At the ML-rev-vdW-DF2 level, Mg3Ga7As3Rh4Au7 (P3m1) shows an estimated band gap of 0.0 eV.
At the ML-HSE06 hybrid DFT level, RaSi2S5 (Fd-3m) shows an estimated band gap of 3.9 eV.